- (MgO)0.452(Al2O3)0.19(TiO2)0.262(HfO2)0.095 glass: ML-r2SCAN+rVV10 (remark: a learned potential made the glass) Young's modulus 134 GPa
- HfPo2Bi2SO6 (P-1), interstitial H: an ML model of the study of a defect (r2SCAN, against HSE06's band edges) (remark: further charges may be stable) defect formation enthalpy at mid-gap E_F under the growth conditions most favourable to the defect 0.65 eV
- β-Al0.75In0.25GaO3/β-Al0.75In0.5Ga0.75O3 heterostructure on a (001) β-Al1.25In0.25Ga0.5O3 substrate: an ML model of a dielectric-dependent hybrid with spin–orbit coupling (remark: this method failed a lab check) CBO (β-Al0.75In0.5Ga0.75O3 relative to β-Al0.75In0.25GaO3) -0.42 eV
- Zr2Si/ZnTe(110): ML-r²SCAN interfacial energy per unit area (γ_int) 0.69 J/m2
- HfSe2(0001)/CaCd2P2(0001) junction: ML-r2SCAN+rVV10 with HSE06 band edges VBO (HfSe2 relative to CaCd2P2) -0.74 eV
- Si12Sb42Te46 glass (at.%): ML-r2SCAN+rVV10 (remark: a learned potential made the glass) E_form 0.06 eV per atom
- P63/mmc Ru(10-10) on I-42d ZnCN2(110), fit 2: ML-r2SCAN+rVV10 (remark: this method failed a lab check) separation work 1.41 J/m2
- GaLi7 (I-4): ML-r²SCAN predicted VBM–CBM gap 0.00 eV
- ZrC/CdTe(110): ML-r²SCAN interfacial energy per unit area (γ_int) 0.70 J/m2
- AcBrCl2 (Pm, No. 6): ML-r2SCAN+rVV10 isotopically pure average lattice thermal conductivity at 300 K (r2SCAN, BTE) 1.79 W/(m·K)
- Ti2CdCaO6 (P21/m, No. 11): ML-r²SCAN r2SCAN high-frequency relative permittivity 5.91
- InLi3O2Cl2(114) surface (P-4m2, No. 115): ML-r2SCAN+rVV10 ionization potential 6.32 eV